Compound; Symmetry; System; Method; γ_surf [J m-2]
Sc3ZrN; C2; (130) surface; ML-r2SCAN+rVV10; 1.7
Yb2CoGe2; Immm; (010) surface; ML-r2SCAN; 1.2
Gd2Se4O11; C2/c; (001) surface; ML-r2SCAN; 0.4
Sc2GaN3; P2/m; (101) surface; ML-r2SCAN; 1.2